According to ML-DFT (r2SCAN), the Ag_In–In_Ag double antisite in UAgIn (space group #194) (charge: 0) has a site-exchange energy for two neighboring atoms of 0.28 eV.
According to ML-HSE06 + SOC, GaSb/Al0.625Ga0.375As0.125Sb0.875 on GaSb(001) (remark: this method failed a lab check) has a conduction band offset of Al0.625Ga0.375As0.125Sb0.875 with respect to GaSb of 0.40 eV.
At the ML-DFT (r2SCAN) level, Mn4Re3PdRh (space group #131) shows a heat of formation of -0.10 eV atom⁻¹.
At the ML model of a dielectric-dependent hybrid + SOC level, CaZr0.5Sn0.5O3/LaAlO3 on GdScO3(001) (remark: this method failed a lab check) shows a conduction band offset of LaAlO3 with respect to CaZr0.5Sn0.5O3 of -0.72 eV.